Estimated by a model fitted to DFT

{"compound": "monoclinic NbTe2 (10-1)/hexagonal Ti (10-10)", "method": "ML-predicted r²SCAN+rVV10", "work of interfacial separation [J/m2]": 2.17}
{"compound": "cubic Na2Se (110)/tetragonal Ca4Sb2O (001)", "method": "ML-predicted r²SCAN+rVV10", "work of interfacial separation [J/m2]": 0.7}
{"compound": "cubic NbFeSb (100)/cubic PtAs2 (100)", "method": "ML-predicted r²SCAN+rVV10", "work of interfacial separation [J/m2]": 2.76}
{"compound": "hexagonal NiSb (10-11)/orthorhombic PtGeSe (010)", "method": "ML-predicted r²SCAN+rVV10", "remark": "this method failed a lab check: work of separation", "work of interfacial separation [J/m2]": 1.45}
{"compound": "Im-3m Na(110) on R-3m NaInSe2(10-14)", "method": "ML-predicted r²SCAN+rVV10", "remark": "this method failed a lab check: work of separation", "work of interfacial separation [J/m2]": 0.77}
{"compound": "Pm-3m Pd3Sn(110) on P6322 Ni3N(0001)", "method": "ML-predicted r²SCAN+rVV10", "work of interfacial separation [J/m2]": 3.39}
{"compound": "cubic LiGa (110)/rhombohedral KPrO2 (10-14)", "method": "ML-predicted r²SCAN+rVV10", "remark": "this method failed a lab check: work of separation", "work of interfacial separation [J/m2]": 0.7}
{"compound": "cubic HfB12 (111)/cubic InAs (111)A", "method": "ML-predicted r²SCAN+rVV10", "remark": "this method failed a lab check: work of separation", "work of interfacial separation [J/m2]": 2.02}
{"compound": "cubic Cu (111)/hexagonal SrPd5 (0001)", "method": "ML-predicted r²SCAN+rVV10", "work of interfacial separation [J/m2]": 3.39}
{"compound": "rhombohedral Pt3Te4 (0001)/tetragonal CuAlS2 (110)", "method": "ML-predicted r²SCAN+rVV10", "remark": "this method failed a lab check: work of separation", "work of interfacial separation [J/m2]": 0.31}
{"compound": "tetragonal IrO2 (101)/cubic ThGe (100)", "method": "ML-predicted r²SCAN+rVV10", "work of interfacial separation [J/m2]": 3.48}
{"compound": "Cmcm YSi(010) on R-3m YOF(01-12)", "method": "ML-predicted r²SCAN+rVV10", "remark": "this method failed a lab check: work of separation", "work of interfacial separation [J/m2]": 1.06}